A fitted model's guesses for known or invented materials (not first-principles results)

When Sc2InFe3WN5 (P-3) is calculated with ML-DFT-r2SCAN, the energy of formation is -0.8 eV per atom.